Properties predicted by machine learning for real and hypothetical materials (not simulated directly):

With ML-DFT-r2SCAN, we obtain for Al9NiBi7Te7S3 in C2 a predicted minimum direct energy gap of 0.67 eV.